Properties predicted by machine learning for possibly hypothetical materials (not calculations).

We ran ML-r²SCAN with HSE06 band edges on the interface between Hf2Si and Cd2SeTe(001) (remark: this method failed a lab check) and found that its n-type barrier height is -0.04 eV.

When K2Se2 (0001) [P63/mmc] is calculated with ML-r²SCAN+rVV10, the specific surface energy is 0.31 J m⁻².

When ZrNiP [P-62m] is calculated with ML-DFT (r2SCAN), the shear modulus is 92 GPa.

We ran ML-r²SCAN+rVV10 on a LaAlO3(110) (Pm-3m)/ThO2(111) (Fm-3m) junction, fit 2 (remark: this method failed a lab check) and found that its interfacial work of separation is 1.73 J m⁻².